Estimates, from a fitted model

For each compound: ML-estimated T_m [kelvins]; ML-estimated Debye characteristic temperature [K]
RbLiCoBr4: 694 144
Ti5AgSn3: 1634 327
EuZnGeSe4: 1212 207
YSnPd: 1752 271
Ga2P: 886 341
CuGe: 735 330
Eu5Te3: 1670 163
SnB6: 1782 609
Si3O7: 1405 579
KBr5: 361 111
Cr3Pb2S2: 1181 197
Cs1.36Rb0.64: 317 44.1
Tb4PrTa3O15: 2287 412
Cs0.67K0.33Cl: 888 168
Mn3In: 1328 291
BrFeSe: 886 178
Na2Sn(SbSe3)2: 782 172
F4Se: 250 184
C6Br6: 574 168
Ni2As: 1278 298
TaZn2BiO6: 1504 346
Pb2SeO5: 1157 203
CrAg(AsS3)2: 921 233
WPt3: 2109 298
IrI3: 829 127
CsHg3Br7: 582 104
HfTe2F12: 575 212
NiCd2: 893 235
HoSe0.99O0.01: 2417 221
Dy2PdI8: 829 111
K6Li5Be3NF14: 953 392
Pr2Br5: 998 168